Estimates for ideal, clean interfaces

formula	method	remark	W_sep [J m-2]
film of P3_121 AlPO4 (0001) on R-3 ZnPdF6 (0001)	ML-estimated r²SCAN+rVV10	-	1.76
film of P-62m Pt2Ge (10-10) on P6/mmm YbSi2 (11-20)	ML-estimated r²SCAN+rVV10	-	3.24
interface between Zn (0001) and HfSiO4 (101)	ML-estimated r²SCAN+rVV10	this method failed a lab check: a work of adhesion's change between two substrates	0.88
interface between Ti (0001) and TiSi (110)	ML-estimated r²SCAN+rVV10	this method has passed no lab check, and failed one on pairs that react	3.85
film of P6_3/mmc Ta2AlC (0001) on P4_2/mnm IrO2 (110)	ML-estimated r²SCAN+rVV10	-	5.05
Cmcm ZrSi(010) on P-3m1 Sb2Te(0001)	ML-estimated r²SCAN+rVV10	-	0.89
Fddd Ag2SO4(011) on Pbam Ca2SnO4(010)	ML-estimated r²SCAN+rVV10	-	1.61
film of Fm-3m Ar (110) on Cmc2_1 Ca3Ti2O7 (110)	ML-estimated r²SCAN+rVV10	-	0.15
film of I4/mmm Pt2Si (100) on Cmcm YGe (001)	ML-estimated r²SCAN+rVV10	-	2.61
Fm-3m DyH2(110) on Im-3m Mo(110)	ML-estimated r²SCAN+rVV10	-	2.46
film of P6_3/mmc Mg (10-10) on C2/m NbSb2 (10-1)	ML-estimated r²SCAN+rVV10	-	1.19
film of I4/mmm TiAl3 (001) on R-3m LiRhO2 (10-14)	ML-estimated r²SCAN+rVV10	this method failed a lab check: work of separation	3.2
film of P4/nmm ZrS (001) on Fm-3m NaF (100)	ML-estimated r²SCAN+rVV10	this method failed a lab check: work of separation	0.33
film of Fd-3m Ge (110) on R-3m SmSI (0001)	ML-estimated r²SCAN+rVV10	-	0.22
film of P6_3/mcm Zr5Ge3 (10-10) on P6/mmm NbAu2 (11-20)	ML-estimated r²SCAN+rVV10	-	4.17
Fd-3m LuIr2(111) on I4/mmm WSi2(001)	ML-estimated r²SCAN+rVV10	-	4.81
film of I4_1/amd YSi2 (101) on Pnma CaTiO3 (010)	ML-estimated r²SCAN+rVV10	this method failed a lab check: work of separation	1.72
I4/mcm Ta2Ni(211) on I4/mcm Ni2B(101)	ML-estimated r²SCAN+rVV10	-	5.07
film of Fm-3m Al (111) on P-6m2 ZrTe (10-11)	ML-estimated r²SCAN+rVV10	-	2.11
film of P4/mbm Mo3B2 (201) on Pm-3m VTc (110)	ML-estimated r²SCAN+rVV10	-	5.68
film of P-3m1 BaMg2As2 (0001) on I4/mmm Ba2ZnN2 (101)	ML-estimated r²SCAN+rVV10	-	0.93
film of Cmcm NiB (111) on Fm-3m MgSe (100)	ML-estimated r²SCAN+rVV10	this method failed a lab check: work of separation	0.54
film of Fm-3m Th (110) on C2/c Pd5B2 (201)	ML-estimated r²SCAN+rVV10	-	3.87
film of Im-3m Mo (110) on I-42d MgSiAs2 (110)	ML-estimated r²SCAN+rVV10	this method failed a lab check: work of separation	2.67